However they are worded, all statements below give machine-learned estimates of the named method's results, not calculations or measurements. Some random noise has been added.

Question: For a pair of adjacent defects in Si comprising one Se atom in place of a host Si atom and one Ru atom in place of a host Si atom (remark: all defects neutral), what is the binding energy in ML-predicted HSE06? Answer: about 1.49 eV.
The value we adopt for the ML-predicted HSE06 neutral binding energy (referenced to the two isolated neutral defects, positive if pairing is favoured) of germanium with a substitutional Au atom sitting right next to Be on the Ge sublattice is 0.7 eV.
With exchange and correlation described by ML-predicted HSE06, the defect binding energy (pair and separate parts all uncharged, positive means bound) for interstitial Co and one Nb atom in place of a host Ge atom on neighbouring sites in germanium is 1.2 eV.
System: SiGe, ordered as zinc blende (the real alloy is random) containing Co at an interstitial site and an extra Co atom between lattice sites as nearest neighbours; functional: ML-predicted HSE06; pair binding strength (energy by which the neutral pair lies below its separate neutral constituents): 1.1 eV.
In this work, the interface segregation energy (lowest-energy interface site minus semiconductor bulk site) for one Ta atom in an interstitial position where Al (fcc) meets Si(111) (remark: an idealized interface) at the ML-predicted r2SCAN level is -2.57 eV.
The ML-predicted HSE06 result for the pair binding energy of the first-neighbour pair formed by the C_Si substitutional defect and one Au atom in an interstitial position in silicon (remark: all defects neutral) is about 0.66 eV.
As for the vacancy-dopant cluster Sn2V in silicon with the Al_i defect attached, the capture energy (drop in energy on adding one neutral interstitial to the neutral cluster) with ML-predicted HSE06 comes out at 4.1 eV.
System: an interstitial Cr atom at the YSb (rock salt)/Ge(001) interface (remark: an idealized interface); functional: ML-predicted r2SCAN; segregation energy (negative when the best interface site is more stable than a site inside the semiconductor): -1.3 eV.
